Surrogate-model predictions

zinc telluride (ZnTe), hydrogen–magnesium complex (Hᵢ–Mg_Zn) / ML-estimated HSE06 hybrid DFT / binding energy E_b (energy cost of separating the pair) for (Mg_Zn–Hᵢ)• from Mg_Zn× + Hᵢ• 0.17 eV
HfZrO4 in Pc, Zn on Hf's site next to Zr on O's site, an ordered alloy / ML-HSE06 hybrid DFT / binding energy E_b (energy cost of separating the pair) for Fermi level at the host's own trapped hole's level 2.49 eV
rhombohedral AlLaO₃ in R-3c, #167, lithium–strontium complex (Liᵢ–Sr_La) / ML-estimated HSE06 hybrid DFT (remark: shallow levels aren't counted) / trap level E_t − E_v (+/0) 0.1 eV
rock salt CTa in Fm-3m, #225, vacancy-mediated silver diffusion on the tantalum sublattice / ML-estimated r2SCAN meta-GGA / migration barrier 4.17 eV
tetragonal O₃SrTi in I4/mcm, #140, gallium–carbon complex (Ga_Sr–C_O) / estimated HSE06 hybrid DFT / binding energy E_b (energy cost of separating the pair) for (C_O–Ga_Sr)• from C_O× + Ga_Sr• 1.11 eV
alpha-quartz O₂Si in P3₂21, #154, yttrium–gallium complex (Y_Si–Ga_Si) / ML-predicted HSE06 hybrid DFT (remark: shallow levels aren't counted) / trap level E_t − E_v (-/2-) 3.7 eV
ZnSe in F-43m, In migration by the interstitial mechanism, zinc-blende, charge +1 / ML-HSE06 hybrid DFT / migration barrier 0.94 eV
monoclinic HfO₂, rhenium–arsenic complex (Re_Hf–As_O) / ML-predicted HSE06 hybrid DFT (remark: shallow levels aren't counted) / trap level E_t − E_v (2-/3-) 5.38 eV
monoclinic O₂Zr in P2₁/c, #14, hydrogen–zinc complex (Hᵢ–Zn_Zr) / estimated HSE06 hybrid DFT (remark: shallow levels aren't counted) / trap level E_t − E_v (2+/+) 0.24 eV
θ-Al2O3 in C2/m, Ge on Al's site next to interstitial C / ML-HSE06 hybrid DFT / binding energy E_b (energy cost of separating the pair) for (Ge_Al–Cᵢ)× from Ge_Al• + Cᵢ′ 1.14 eV
4H-SiC in P63mc, As on C's site next to interstitial Ni / ML-predicted HSE06 hybrid DFT / binding energy E_b (energy cost of separating the pair) for (As_C–Niᵢ)•• from As_C• + Niᵢ• -0.34 eV
Ge, Wᵢ diffusion, charge state +3 / estimated r2SCAN meta-GGA / migration barrier 1.38 eV
gallium arsenide (GaAs), hafnium–barium complex (Hf_Ga–Ba_Ga) / surrogate HSE06 hybrid DFT / binding energy E_b (energy cost of separating the pair) for (Ba_Ga–Hf_Ga)• from Ba_Ga× + Hf_Ga• 0.18 eV
wurtzite BeO in P6₃mc, #186, vacancy-mediated bromine diffusion on the oxygen sublattice, charge state +3 / ML-predicted r2SCAN meta-GGA / migration barrier 2.91 eV
aluminum nitride (AlN), beryllium–germanium complex (Beᵢ–Ge_Al) / ML-estimated HSE06 hybrid DFT / binding energy E_b (energy cost of separating the pair) for neutral defects 1.17 eV
bixbyite In₂O₃ in Ia-3, #206, complex of vanadium in an interstitial position and manganese replacing indium / ML-estimated HSE06 hybrid DFT / binding energy E_b (energy cost of separating the pair) for neutral defects 0.68 eV